Estimated by a model fitted to DFT

A single O vacancy paired with a single Mg atom replacing Zr at nearest-neighbour distance in HfZrO4 (Pc) (an ordered alloy) was studied in surrogate HSE06, where its complex binding energy with E_F at the conduction band's bottom equals -0.47 eV. An extra Ni atom between lattice sites in the first coordination shell of substitutional La on the Hf site in polar orthorhombic HfO2 was studied in ML-estimated HSE06, where its binding energy (positive if they attract) (Fermi level at mid-gap) equals 0.44 eV. I occupying one O site with substitutional P on the Zn site as its nearest neighbour in InGaZnO4 (P2/m) (an ordered alloy) was studied in ML-HSE06, where its binding energy for I_O(+1) + P_Zn(+1) → I_O–P_Zn(+2) equals -0.11 eV. Within ML-predicted HSE06, the Si_In-W_In complex in zinc-blende InP (F-43m) is found to have a complex binding energy with E_F at mid-gap of -0.22 eV. Cd on Si's site next to Mo on Si's site in Si2N2O (Cmc21) was studied in surrogate HSE06, where its binding energy of the complex formed via Cd_Si(-1) + Mo_Si(+1) → Cd_Si–Mo_Si(0) equals 2.14 eV. Within surrogate HSE06, the In_Zn-Ti_Zn pair in zincite (ZnO) is found to have an energy released by the reaction In_Zn(+1) + Ti_Zn(+1) → In_Zn–Ti_Zn(+2) of -0.46 eV. Substitutional As on the Al site adjacent to Zn occupying one Al site in wurtzite AlN was studied in ML-predicted HSE06, where its charge-neutral pair binding energy equals 2.89 eV. The nearest-neighbour configuration of S on the O sublattice and the Li_La substitutional defect in hexagonal La2O3 (P-3m1) was studied in ML-predicted HSE06, where its stabilization energy of the pair in Li_La(0) + S_O(+4) → Li_La–S_O(+4) equals 4.27 eV. The Mg_C substitutional defect paired with substitutional S on the Si site at nearest-neighbour distance in 4H-SiC was studied in surrogate HSE06, where its binding energy (attraction positive) for Mg_C(-1) + S_Si(+2) → Mg_C–S_Si(+1) equals 2.88 eV. Si occupying one Be site in the first coordination shell of a single Na atom replacing Be in wurtzite BeO was studied in estimated HSE06, where its binding energy (positive if they attract) (Na_Be(0) + Si_Be(+2) → Na_Be–Si_Be(+2)) equals 0.31 eV. Within ML-HSE06, a vacancy on the Al site next to the Al vacancy in α-Al2O3 (R-3c) is found to have a complex binding energy, v_Al(0) + v_Al(0) → v_Al–v_Al(0) of 1.46 eV. Within estimated HSE06, the B_Zr-Nb_Zr pair in zircon, ZrSiO4 is found to have a binding energy associated with B_Zr(-1) + Nb_Zr(0) → B_Zr–Nb_Zr(-1) of 0.23 eV. Within ML-predicted HSE06, Fe on Si's site next to Ge on Si's site in α-quartz SiO2 is found to have a binding energy of the neutral pair of 0.06 eV. Within estimated HSE06, a complex of La replacing a Hf atom and a Be interstitial in HfSiO4 (I41/amd) is found to have a binding energy associated with La_Hf(-1) + Be_i(-2) → La_Hf–Be_i(-3) of -0.22 eV. Within ML-HSE06, the Sn_B substitutional defect next to interstitial F in bulk hexagonal BN is found to have a stabilization energy of the pair in Sn_B(+1) + F_i(-1) → Sn_B–F_i(0) of 2.32 eV. Within ML-estimated HSE06, a vacancy of W next to interstitial Li in 2H-WSe2 (P63/mmc) is found to have a pair binding energy at total charge -1 of 1.18 eV.